Machine-learning estimates for real and hypothetical materials (not simulated directly)

When Y2Ni3IrGe4 (No. 99) is calculated with ML-r2SCAN, the unscreened plasma frequency is 4.4 eV. We ran ML-r2SCAN+rVV10 on AgBi3 (Cmcm) and found that its unscreened plasma frequency is 5.9 eV. We ran ML-r2SCAN on Pd4CuAg5 (No. 6) and found that its unscreened plasma frequency is 5.9 eV. When Co3CuGa4 (No. 146) is calculated with ML-r2SCAN+rVV10, the unscreened plasma frequency is 2.1 eV. When Ni5Al4Ge (No. 83) is calculated with ML-r2SCAN, the unscreened plasma frequency is 5.7 eV. When Y2Sc3Ga3NiAg3 (No. 35) is calculated with ML-r2SCAN, the unscreened plasma frequency is 2.8 eV. When Fe2HfAl (No. 225) is calculated with ML-r2SCAN, the unscreened plasma frequency is 3.0 eV. We ran ML-r2SCAN on SrAg3C2 (No. 191) and found that its unscreened plasma frequency is 4.5 eV. When Y6CuAl2 (P42/mnm) is calculated with ML-r2SCAN, the unscreened plasma frequency is 1.7 eV. When Sc6SbP4 (Cmcm) is calculated with ML-r2SCAN+rVV10, the unscreened plasma frequency is 2.1 eV. We ran ML-r2SCAN on Mg8Mn16Nb3Ag9 (No. 156) and found that its unscreened plasma frequency is 2.3 eV. When Sc6Sn5Bi8As4 (Cmmm) is calculated with ML-r2SCAN, the unscreened plasma frequency is 3.9 eV. When SnTe2Ir (No. 131) is calculated with ML-r2SCAN, the unscreened plasma frequency is 3.4 eV. When La2RhPdP2 (P-6m2) is calculated with ML-r2SCAN, the unscreened plasma frequency is 3.4 eV. We ran ML-r2SCAN on Au8In3Pb (No. 8) and found that its unscreened plasma frequency is 4.9 eV. When Y6Te3Se2S (No. 12) is calculated with ML-r2SCAN+rVV10, the unscreened plasma frequency is 2.5 eV. We ran ML-r2SCAN on SiIn2Ga (No. 160) and found that its unscreened plasma frequency is 7.3 eV. We ran ML-r2SCAN, from the Fermi surface on RhP (No. 62) and found that its average Drude plasma frequency is 3.3 eV. When Cr2Ni9Au (No. 123) is calculated with ML-r2SCAN, the unscreened plasma frequency is 3.4 eV. When NbTeSe (No. 186) is calculated with ML-r2SCAN, the unscreened plasma frequency is 1.7 eV. We ran ML-r2SCAN on Ca3Hf2Al3Fe2Pd12 (No. 63) and found that its unscreened plasma frequency is 2.7 eV. When MgFe4Sn6 (I-42m) is calculated with ML-r2SCAN, the unscreened plasma frequency is 1.8 eV. We ran ML-r2SCAN on La2Sn2Zn3 (C2/m) and found that its unscreened plasma frequency is 2.6 eV. We ran ML-r2SCAN on Cu2Pt2Ga3 (No. 12) and found that its unscreened plasma frequency is 6.0 eV.